Machine-learning estimates, not calculations

formula & theory & remark & work of separation [J/m²] \\
\hline
P3m1 CuScS2(11-20) on I-42d CdSiAs2(101) & ML-predicted r2SCAN+rVV10 & - & 0.5 \\
Ti$_2$O$_3$(0001) [R$\bar{3}$c] covered by TiGe$_2$(010) [Fddd] & ML-predicted r2SCAN+rVV10 & - & 2 \\
P4/nmm ZrS(001) on P4/nmm ThOS(001) & ML-predicted r2SCAN+rVV10 & this method failed a lab check: work of separation & 0.5 \\
MnAs(10$\bar{1}$0) [P6$_3$/mmc] covered by Pd$_5$B$_2$(100) [C2/c] & ML-predicted r2SCAN+rVV10 & - & 2.1 \\
PaIr$_3$(111) [Pm$\bar{3}$m] covered by Sr$_2$Nb$_5$O$_9$(001) [P4/mmm] & ML-predicted r2SCAN+rVV10 & - & 2.1 \\
CoAl(110) on SiO2(111) (α-cristobalite structure) & ML-predicted r2SCAN+rVV10 & this method failed a lab check: a work of adhesion's change between two substrates & 1 \\
P63/mmc Ta3AlC2(0001) on P63/mmc Tl(0001) & ML-predicted r2SCAN+rVV10 & - & 2.4 \\
ZrO$_2$($\bar{1}$11) (baddeleyite structure) covered by Ba(110) & ML-predicted r2SCAN+rVV10 & this method failed a lab check: a work of adhesion's change between two substrates & 1 \\